# Learned estimates of DFT results

Compound; Space group; Case; Functional; Remark; Result
Na2BiPuO6; R3; -; ML-r2SCAN; -; shear modulus 32.2 GPa
amorphous Ga7Ge30Se63 (at.%); -; -; ML-r2SCAN+D3; a learned potential made the glass; estimated gap without tail states 1.62 eV
CaHgPoTe; Immm; -; ML-HSE06; -; estimated band gap 0.05 eV
K3CeSc2Se6; C2/m; -; ML-r2SCAN+rVV10; -; hole mass 47 m_e
Pm-3m MgAg(110) on R3m InGaZnO4(11-20); -; -; ML-r2SCAN+rVV10 with HSE06 band edges; this method failed a lab check; electron barrier -0.06 eV
Sr3Cu2Cd2As4; P-3m1; neutral Cu vacancy, Cu-rich; ML-r2SCAN; -; formation energy -0.05 eV
Tb3Ir4Ge4 (011) surface; Pmmm; -; ML-r2SCAN; -; work function 3.63 eV
crystalline CrNi on amorphous ZrO2; -; -; ML-r2SCAN; a learned potential made the glass; unrelaxed work of separation 2.97 J/m²